Machine-learning estimates, not calculations

[ML-predicted HSE06 hybrid DFT] wurtzite AlN (P63mc), vacancy of N next to interstitial Ni (remark: shallow levels aren't counted): (1+/0) level's depth below the conduction band minimum = 1.8 eV
[ML-predicted HSE06 hybrid DFT] zinc-blende Si0.5Ge0.5, (H_Si–Sn_Ge) defect complex, compositionally ordered alloy (remark: shallow levels aren't counted): (2-/3-) level's depth below the conduction band minimum = 0.14 eV
[ML-estimated HSE06 hybrid DFT] rhombohedral LaAlO3 (R-3c), B on Al's site next to Sn on La's site (remark: shallow levels aren't counted): (2+/1+) level's depth below the conduction band minimum = 4.86 eV
[ML-HSE06 hybrid DFT] GaN, (Ca_Ga–Ti_Ga) defect complex (remark: shallow levels aren't counted): (1+/0) level's depth below the conduction band minimum = 3.07 eV
[ML-estimated HSE06 hybrid DFT] GaAs, (Se_As–C_i) defect complex (remark: shallow levels aren't counted): (1+/0) level's depth below the conduction band minimum = 0.66 eV
[ML-estimated HSE06 hybrid DFT] β-Ga2O3, (P_Ga–Te_O) defect complex (remark: shallow levels aren't counted): (6+/4+) level's depth below the conduction band minimum = 3.66 eV
[estimated HSE06 hybrid DFT] β-Si3N4 (P63/m), As on N's site next to O on N's site (remark: shallow levels aren't counted): (1-/3-) level's depth below the conduction band minimum = 0.72 eV
[ML-HSE06 hybrid DFT] Si, (Au_Si–Sn_Si) defect complex (remark: shallow levels aren't counted): (0/1-) level's depth below the conduction band minimum = 0.47 eV